Machine-learning estimates for known or invented materials.

Task: estimate the ML-r2SCAN result for Ba7Os2N2 (space group C2/m, No. 12).
Answer: maximum ρλ over the transport axes 82 ×10⁻¹⁶ Ω m²

Q: What does ML-r2SCAN give for Zn6Si2B (space group Cmmm, No. 65)?
A: The imaginary part of the dielectric function at 633 nm is 32.

Task: estimate the ML-r2SCAN result for Sc5V5Zn4Pt6 (space group P42/mcm).
Answer: position of the lowest plasmon resonance 13 eV

Task: estimate the ML-HSE06 result for K3SiS3 (space group C2/m, No. 12).
Answer: estimated lowest direct bandgap 4.0 eV

Q: What does ML-r2SCAN + spin-orbit coupling give for KNaSCl6 (space group C2, No. 5)?
A: The valence-band spin-splitting energy is 9.1 meV.

Task: estimate the ML-DD-r2SCANH with spin-orbit coupling result for C18H15NO2 (space group P-1, No. 2).
Answer: difference between the lowest direct and fundamental band gaps (E_dir − E_g) in DD-r2SCANH 0.05 eV

Q: What does ML-r2SCAN give for Zr5Au4Ga4 (space group P4mm, No. 99)?
A: The interband contribution to ε_2 at 3 eV is 15.

Q: What does ML-r2SCAN+rVV10 give for NaGaSiSe4 (space group I-4, No. 82)?
A: The electron effective mass in the ab plane is 0.4 m₀.

Task: estimate the ML-r2SCAN result for Pd6AlZn (space group I-42m, No. 121).
Answer: abs. cross section per particle volume (small sphere in water, 400–700 nm) 16 μm²/μm³

Task: estimate the ML-r2SCAN result for NiPd6Sb (space group Fm-3m, No. 225).
Answer: energy by which FM order is favored over the best competing order -9 meV per magnetic atom

Q: What does ML-r2SCAN+rVV10 give for Cs2Gd6N2Te7 (space group C2/m, No. 12)?
A: The estimated hydrostatic deformation potential of the gap (dE_g/dlnV) is 2.2 eV.

Task: estimate the ML-r2SCAN+rVV10 result for TiTa3S6 (space group P6322, No. 182).
Answer: theoretical density 7.3 g cm⁻³

Q: What does ML-r2SCAN give for ZrMoGe (space group Pmmn, No. 59)?
A: The DOS at the Fermi level is 0.49 per eV per atom.

Q: What does ML-r2SCAN+U shifted to the HSE06 gap give for Cu2Si4P2O13 (space group C2/m)?
A: The α at 589 nm (direct transitions only) is 0 per μm.

Task: estimate the ML-PBEsol+U result for YAg2O4 (space group C2/c, No. 15).
Answer: highest longitudinal-optic (LO) polar mode frequency 599 cm-1

Task: estimate the ML-r2SCAN result for Y4GaSn (space group C2/c).
Answer: −ε′/ε″ (633 nm) 0.0